Estimates from a network trained on simulations for real and hypothetical materials (not simulated directly)

| formula | functional | remark | valence band offset of the first layer with respect to the second layer [eV] |
|---|---|---|---|
| magnesium sulfide/In0.5625Ga0.4375As0.0625P0.9375 heterostructure grown on GaAs0.25Sb0.75(110) | ML-HSE06 + spin-orbit coupling | this method failed a lab check | -1.93 |
| Al0.25Ga0.75P/aluminum phosphide heterostructure grown on Al0.125Ga0.875P(001) | ML-HSE06 + spin-orbit coupling | this method failed a lab check | 0.45 |
| AlAs0.8125P0.1875/Zn0.6875Cd0.3125S0.4375Se0.5625 on GaAs(001) | ML-HSE06 + spin-orbit coupling | this method failed a lab check | 0.58 |
| Al0.3125Ga0.6875As/GaAs0.6875P0.3125 heterostructure grown on GaAs(001) | ML-HSE06 + spin-orbit coupling | this method failed a lab check | -0.09 |
| InAs0.875Sb0.125/zinc selenide heterostructure grown on GaSb(001) | ML-HSE06 + spin-orbit coupling | this method failed a lab check | 0.66 |
| In0.1875Ga0.8125Sb/In0.5Al0.5Sb heterostructure grown on GaSb(001) | ML-HSE06 + spin-orbit coupling | this method failed a lab check | 0.14 |
| In0.5Al0.5As/In0.1875Ga0.8125Sb heterostructure grown on In0.875Al0.125As(001) | ML-HSE06 + spin-orbit coupling | this method failed a lab check | -0.93 |
| In0.6875Al0.125Ga0.1875P/Zn0.625Mg0.375Se0.75Te0.25 heterostructure grown on GaAs(001) | ML-HSE06 + spin-orbit coupling | this method failed a lab check | 0.14 |
| In0.9375Ga0.0625As0.6875P0.3125/indium arsenide heterostructure grown on InP(110) | ML-HSE06 + spin-orbit coupling | this method failed a lab check | -0.20 |
| Al0.875In0.125As/Si0.5625Ge0.4375 heterostructure grown on Ge(001) | ML-HSE06 + spin-orbit coupling | this method failed a lab check | -0.66 |
| In0.5Al0.1875Ga0.3125As/Al0.75Ga0.25As0.75Sb0.25 heterostructure grown on GaSb(110) | ML-HSE06 + spin-orbit coupling | this method failed a lab check | -0.05 |
| In0.9375Al0.0625As0.875Sb0.125/MgS0.625Te0.375 heterostructure grown on In0.25Ga0.75As(001) | ML-HSE06 + spin-orbit coupling | this method failed a lab check | 1.21 |